Machine-learning estimates, not calculations

ML-estimated DFT-HSE06 run on monoclinic HfO2, Hf vacancy adjacent to an Ag atom occupying a Hf lattice site finished: binding energy E_b (Ag_{Hf}′′′ + V_{Hf}′′ -> (Ag_{Hf}–V_{Hf})′′′′′, > 0 is attractive) = 0.03 eV